ML-HSE06 gives substitutional O on the Sb site in CaMg₂Sb₂ (Cmmm) (remark: further charges may be stable) a (0/−) level relative to the valence band maximum of 0.97 eV.
ML-r²SCAN+rVV10 gives Cr₉H₁₃O₁₆Ta₁₀ (I4̄m2) an estimated band-gap energy of 0.00 eV.
ML-r²SCAN with HSE06 band edges gives a Hf interstitial in HfMg₂O₄ (I4̄2d) (optimal growth conditions for forming the defect) (remark: further charges may be stable) a defect formation energy at mid-gap of -0.26 eV.
ML-r²SCAN+U predicts that a neutral O vacancy in ZnSO4 (Pnma) (O-rich) has a formation energy E_f of 2.76 eV.
ML-r²SCAN gives a single germanium impurity atom in zinc (Fd3̄m) a dissolution energy from the elemental solute of 0.58 eV.
ML-r²SCAN with HSE06's shift gives amorphous Si46B36Li12P6 oxide (remark: a learned potential made the glass; this method failed a lab check) an estimated optical band gap (Tauc) of 7.71 eV.
ML-r²SCAN+rVV10 predicts that amorphous Lu56Hf33Si6Bi5 oxide (remark: a learned potential made the glass) has a modulus of elasticity of 121 GPa.
ML-r²SCAN+rVV10 predicts that Ge₃Si₆Te₂₁Se₇₀ glass (remark: a learned potential made the glass) has a density of 4.47 g/cm^3.
ML-r²SCAN gives non-crystalline Cu₄₂Ti₃₄B₂₄ (remark: a learned potential made the glass; the modulus is about 15% above a fully relaxed glass's) a modulus of elasticity of 140 GPa.
ML-HSE06 gives GeMnTe₂ (R3̄m) an ε_inf of 20.4.
ML-r²SCAN+rVV10 predicts that (Ta₂O₅)₀.₃₉₉(ZrO₂)₀.₃₆₄(TiO₂)₀.₂₃₈ glass (remark: a learned potential made the glass) has a density of 6.66 g/cm^3.
ML-r²SCAN predicts that a-Al₂O₃ with a crystalline VN metal gate (remark: a learned potential made the glass) has an unrelaxed work of separation of 1.32 J/m2.
ML-r²SCAN+rVV10 with HSE06 band edges predicts that 1L h-BN on an Ag (111) electrode (remark: this method failed a lab check) has an n-type Schottky barrier of 2.67 eV.
ML-r²SCAN gives the (011) HgNi₂S₄Si surface (Pmn2₁) (from the bulk band edges) an ionization potential of 5.16 eV.
ML-r²SCAN predicts that a-Al₂O₃ with a Tl₃Co metal gate (remark: a learned potential made the glass; this method failed a lab check) has an effective work function of 3.80 eV.
ML-PBEsol + spin-orbit coupling gives IrPt₄V₅ (P4/mmm) a ρ(300 K) of 19.9 uOhm cm.
ML-HSE06 predicts that Mn₇Mo₆O₃₄P₃ (I4mm) has an estimated band-gap energy of 1.59 eV.
ML-r²SCAN+rVV10 predicts that Pt(001) on MgO(110) (rock salt structure) (remark: this method failed a lab check) has a work of separation of 2.10 J/m2.
ML-r²SCAN with HSE06 band edges gives interstitial F in Ga₄O₈Si (C2/m) (optimal growth conditions for forming the defect) (remark: further charges may be stable) a defect formation energy at mid-gap of 1.75 eV.
ML-r²SCAN+rVV10 gives Si₀.₇₉Sr₀.₂₁O₀.₇₁₆N₀.₇₁₆ glass (remark: a learned potential made the glass) a formation energy per atom of -2.07 eV/atom.
ML-r²SCAN predicts that the (0001) surface of Cu2Te3 (R-3m) has an adsorption energy E_ads of H at the r2SCAN level of 0.35 eV.
ML-HSE06 predicts that MgAl2(PGe4)2(GeH)2·8H2O (P-1) has an estimated band-gap energy of 3.31 eV.
ML-r²SCAN predicts that the (115) B₃Ga₂H₂₅Li₁₀ surface (Pm) has a surface formation energy of 0.25 J/m2.
ML-r²SCAN with HSE06 band edges predicts that substitutional Al on the Dy site in dysprosia (C2/m) (optimal growth conditions for forming the defect) (remark: further charges may be stable) has a defect formation energy at mid-gap of 1.61 eV.